Machine-learning estimates, not calculations

Within ML-predicted r2SCAN+rVV10, R-3m B13C2(01-12) on Cm ScAl3N4(010) [wurtzite (11-20)] (remark: this method failed a lab check: work of separation) is found to have an ideal work of separation (W_sep) of 3.69 J/m².
Within ML-predicted r2SCAN+rVV10, the tungsten (100) [Im-3m]/calcium bromide (010) [Pnnm] interface (remark: this method failed a lab check: work of separation) is found to have an ideal work of separation (W_sep) of 0.84 J/m².
the nickel germanide (101) [Pnma]/yttrium disilicate (110) [C2/m] interface was studied in ML-predicted r2SCAN+rVV10 (remark: this method failed a lab check: work of separation), where its ideal work of separation (W_sep) equals 1.11 J/m².
Within ML-predicted r2SCAN+rVV10, the nickel antimonide (0001) [P63/mmc]/Ba2ZnN2 (110) [I4/mmm] interface (remark: this method failed a lab check: work of separation) is found to have an ideal work of separation (W_sep) of 1.92 J/m².
Within ML-predicted r2SCAN+rVV10, the Nb4N5 (001) [I4/m]/Zr2InN (0001) [P63/mmc] interface is found to have an ideal work of separation (W_sep) of 3.85 J/m².
Within ML-predicted r2SCAN+rVV10, the tungsten (110) [Pm-3n]/YbHg (110) [Pm-3m] interface is found to have an ideal work of separation (W_sep) of 2.9 J/m².
Within ML-predicted r2SCAN+rVV10, the Fe3Al2Si4 (021) [Cmcm]/ytterbium (100) [Fm-3m] interface is found to have an ideal work of separation (W_sep) of 2.53 J/m².
R-3m BaSiF6(11-20) on Fd-3m ZnAl2S4(111) was studied in ML-predicted r2SCAN+rVV10, where its ideal work of separation (W_sep) equals 0.62 J/m².
Within ML-predicted r2SCAN+rVV10, the SrNbO3 (010) [Pnma]/calcium hydride iodide (001) [P4/nmm] interface (remark: this method failed a lab check: work of separation) is found to have an ideal work of separation (W_sep) of 0.78 J/m².
the strontium (10-10) [P63/mmc]/ScAuSn (110) [F-43m] interface was studied in ML-predicted r2SCAN+rVV10 (remark: this method failed a lab check: work of separation), where its ideal work of separation (W_sep) equals 2.09 J/m².
Within ML-predicted r2SCAN+rVV10, the ThRh3 (100) [Pm-3m]/LuPd (110) [Pm-3m] interface is found to have an ideal work of separation (W_sep) of 4.28 J/m².
Within ML-predicted r2SCAN+rVV10, the La4Ti3O12 (01-12) [R-3]/barium carbonate (100) [Pnma] interface is found to have an ideal work of separation (W_sep) of 1.05 J/m².